amorphous W64Ta24Ir12 by ML-DFT-r2SCAN (remark: a learned potential made the glass) → formation energy 0.19 eV/atom
Ti₁₀O₁₃N₃ [Cmcm, no. 63] by ML-DFT-r2SCAN → estimated band gap 0.00 eV
Li₄Ca₂ZrPb₃O₁₂ [Imm2, no. 44] by ML-r²SCAN+U (remark: without LO-TO splitting) → highest zone-center phonon 659 cm-1
Rb₂BeH₄ [Pnma, no. 62] by ML-DFT-HSE06 → estimated band gap 5.81 eV
LaMg5Zn2 [Immm] by ML-r²SCAN+rVV10 → shear modulus 27.1 GPa
Na₃SiH₈ [I4̄2m, no. 121] by ML-DFT-HSE06 → estimated band gap 3.51 eV
La3CaTiS7 [P63] by ML-HSE06, on the structure from r²SCAN+U → electronic permittivity 6.11
Ge₇Sn covered by amorphous Nb₀.₆Ge₀.₄O₂.₃ by ML-r²SCAN with hybrid band edges (remark: a learned potential made the glass; this method failed a lab check) → electron barrier 1.74 eV